C-terminated Ti3AlC(111) (antiperovskite structure) covered by NiAl(110) by ML-r2SCAN+rVV10 (remark: this method failed a lab check) → interfacial cleavage energy 3.74 J m-2